Estimated by a model fitted to DFT

## beta-SiC, Pd occupying one Si site adjacent to the S_C substitutional defect
estimated HSE06 results
binding energy associated with Pd_Si(0) + S_C(+2) → Pd_Si–S_C(+2): 0.63 eV

## monoclinic HfO2, interstitial vanadium atom next to an interstitial Cu atom
ML-HSE results
remark: shallow levels aren't counted
ε(+2/+3) − E_v: 2.98 eV

## wurtzite ZnO (P63mc), complex of an extra Li atom between lattice sites and the O monovacancy at nearest-neighbour separation
ML-HSE06 results
remark: shallow levels aren't counted
(+3/+1) level measured from the valence band maximum: 1.14 eV

## α-Al2O3, Mo on the Al sublattice immediately neighbouring C at a site normally held by Al
surrogate HSE06 results
binding energy (positive if they attract) (C_Al(-3) + Mo_Al(-2) → C_Al–Mo_Al(-5)): 1.72 eV